Estimated by a model fitted to DFT

| crystal | case | method | remark | result |
|---|---|---|---|---|
| polar orthorhombic HfO2 | extra H atom between lattice sites and substitutional Mo on the Hf site on neighbouring sites | ML-predicted HSE06 | shallow levels aren't counted | depth of the +3/+2 level below the CBM 3.45 eV |
| crystalline InGaZnO4, with Ga and Zn ordered in rows | Ag on Zn's site next to W on In's site | ML-estimated HSE06 | shallow levels aren't counted | ε(+1/0) measured down from the conduction band edge 0.06 eV |